Machine-learning estimates, not calculations

cubic GeTe(110) deposited on cubic CdSe(100) was studied in ML-r2SCAN+rVV10, where its work of separation equals 0.41 J/m2.